glassy Y₀.₆₁Sr₀.₁₇Nb₀.₁₃Ti₀.₀₉O₁.₅₉ by ML-r²SCAN+rVV10 (remark: a learned potential made the glass) -> density (d) 4.92 g/cm^3
glassy As₀.₆₃Sb₀.₁₇Se₀.₂ by ML-r²SCAN+rVV10 (remark: a learned potential made the glass) -> density (d) 5.07 g/cm^3
glassy Al₀.₇₅Si₀.₁₇Zr₀.₀₈O₁.₆₂₅ by ML-r²SCAN+rVV10 (remark: a learned potential made the glass) -> density (d) 3.25 g/cm^3
glassy Fe₀.₂₂W₀.₀₈Si₀.₀₄B₀.₆₆ by ML-r2SCAN (remark: a learned potential made the glass) -> density (d) 7.33 g/cm^3